Wherever a method is named below, the value is a machine-learned estimate of what it would give, not a calculation or measurement. Some random noise has been added.

The table lists the ML-HSE06 defect-defect binding energy for Au at an interstitial site directly beside a substitutional P atom in Ge (remark: all defects neutral) as 0.8 eV.
The short answer is that the ML-r2SCAN+rVV10 impurity-modified work of separation for rock salt-type HfC(001) coated with Ag(001), with a sheet density of 2.8e14 B atoms per cm² at the boundary (remark: this method has passed no lab check, and failed one on pairs that react) is 2.0 J/m2.
Here the defect binding energy (pair and separate parts all uncharged, positive means bound) for an extra Zr atom between lattice sites and the P-on-B substitution side by side in bulk hexagonal BN is given by ML-HSE06 as 1.92 eV.
Next is an interstitial Zr atom at an interface site in the amorphous La0.9Ga0.1O1.5/SiGe(001) stack (remark: an idealized interface; a learned potential made the glass), where ML-r2SCAN puts the interface segregation energy (referenced to the dopant inside the semiconductor, negative if the best interface site attracts it) at about -5.05 eV.
Based on ML-HSE06, the binding energy (drop in energy from two distant neutral defects to one neutral pair) for P on the Ti sublattice as a nearest neighbour of B at an interstitial site in tetragonal SrTiO3 is estimated at 2.72 eV.
Modelling a single Ga atom replacing Ge in the first coordination shell of Mn occupying one Si site in SiGe, ordered as zinc blende (the real alloy is random) (remark: all defects neutral) with ML-HSE06, one finds that the binding energy is 0.63 eV.
System: P substituting for Si at the interface of BaGe6 (relaxed from COD 4341768) on Si(001) (remark: an idealized interface); functional: ML-r2SCAN; minimum segregation energy (interface minus semiconductor interior, at the most favourable site): about -1.3 eV.
We report the ML-HSE06 binding energy (neutral pair relative to its separate neutral parts, positive if bound) for Sb at a site normally held by Cu and Sr occupying one Cu site side by side in cuprite Cu2O as 1.5 eV.
Within the ML-HSE06 approximation, the defect binding energy (pair and separate parts all uncharged, positive means bound) for bixbyite In2O3 with Si on the In sublattice sitting right next to P at a site normally held by O takes the value about 0.6 eV.
For the pair binding strength (energy by which the neutral pair lies below its separate neutral constituents) for a defect pair in fluorite CeO2 with substitutional F on the O site next to Na at a site normally held by Ce, the ML-HSE06 value is 3.41 eV.
ML-r2SCAN+rVV10 relaxed adhesion energy (work per area to split the interface, minimized over which surface keeps the impurity) for the Ir(111)-on-wolframite-type MgWO4(010) interface carrying B at a coverage of 0.95 ML (remark: this method failed a lab check: a work of adhesion's change between two substrates): 1.51 J/m².
Turning to the Cu_i defect where TiC meets Si(111) (remark: an idealized interface), the ML-r2SCAN interface segregation energy amounts to -1.81 eV.
Entry for SiGe, ordered as zinc blende (the real alloy is random) with a single C interstitial sitting right next to the Al_Ge substitutional defect: ML-HSE06 neutral complex binding energy = 1.4 eV.
